Source of all values: a machine-learned model estimating the named method's output, not calculations or measurements. Some random noise has been added.

When a substitutional Hf atom neighboring a substitutional Ta atom (Hf_{Si}–Ta_{Si}) in diamond cubic silicon is treated with ML-estimated HSE06, the binding energy of the complex (neutral pair from neutral constituents, energy released on pairing) is 1.94 eV.
The short answer is that the ML-estimated r2SCAN segregation energy per atom (most stable interface position minus a position inside the semiconductor) for PdTe2 (relaxed from COD 2004955) on SiGe(110) with the Zn-on-Si substitution at the interface (remark: an idealized interface) is -1.0 eV.
System: an extra N atom on the monolayer in the first coordination shell of an extra H atom on the monolayer in 1L-WSe2 (remark: all defects neutral); functional: ML-estimated HSE06; binding energy: 1.3 eV.
The binding energy (positive if bound) for neutral pair from neutral constituents obtained with ML-estimated HSE06 for Br incorporated on the O sublattice paired with C incorporated on the O sublattice in alpha-quartz O2Si is 4.0 eV.
Turning to Pd(001) on rutile-type TiO2(110) with a sheet density of 1.4e15 B atoms per cm² where the two meet (remark: not checked against measurements), the ML-estimated r2SCAN interfacial work of separation (both surfaces relaxed, impurity retained by the one that binds it more strongly) amounts to 1.00 J/m2.
The ML-estimated r2SCAN functional places the interfacial segregation energy for a substitutional Ga atom in the interfacial region of amorphous Y2Zr2O7/Si3Ge(001) (remark: an idealized interface; a learned potential made the glass) at -0.2 eV.
With ML-estimated HSE06, the binding energy (neutral defects, positive means attraction) for a pair made of palladium in an interstitial position and fluorine on the oxygen site in ferroelectric orthorhombic hafnium(IV) oxide is about 0.66 eV.
According to ML-estimated r2SCAN, the segregation energy (final minus initial energy as the dopant leaves the semiconductor interior for the best interface site) for V3Ge on SiGe(110) with Ga on the Si sublattice at the interface (remark: an idealized interface) equals -0.5 eV.
If you need the association energy (isolated defects minus complex) for neutral pair from neutral constituents for Li on Ge's site next to interstitial Au in alpha-quartz GeO2 (P3121), ML-estimated HSE06 gives 4.3 eV.
The table lists the ML-estimated r2SCAN segregation energy for the Pb/Si(001) interface with Ga on a host lattice site (remark: an idealized interface) as -1.0 eV.
We report the ML-estimated r2SCAN+rVV10 work of adhesion (energy per area to part the interface into relaxed surfaces, leaving the impurity where the energy is lower) for Ta(110) on WSi2(101) with B at 0.14 monolayer coverage trapped beneath the film (remark: this method has passed no lab check, and failed one on pairs that react) as about 4.38 J/m2.
For a chromium interstitial paired with a sulfur interstitial in diamond-cubic Ge (Fd-3m), the ML-estimated HSE06 E_bind (positive if bound) for neutral defects is 1.0 eV.
For the Y2In/Si(111) interface with an interstitial Mo atom (remark: an idealized interface), the ML-estimated r2SCAN interfacial segregation energy is about -1.5 eV.
Next is a defect pair of Ge on a lattice site and Zn on a lattice site in diamond cubic silicon, where ML-estimated HSE06 puts the Eb for neutral defects (energy released on pairing) at about 0.05 eV.
ML-estimated HSE06 binding energy (positive if they attract) (between neutral defects) for the complex formed by the Si vacancy and Si-site Co in zinc-blende SiGe (an ordered alloy): 0.6 eV.
Estimated binding energy (positive if they attract) (between neutral defects) for the N–vacancy complex (N$_\text{O}$–V$_\text{O}$) in rutile (TiO$_{2}$) (ML-estimated HSE06): 1.7 eV.
Evaluating the segregation energy per dopant atom for the W (bcc)/Si(110) heterointerface hosting the Ti interstitial (remark: an idealized interface) with ML-estimated r2SCAN gives -1.82 eV.
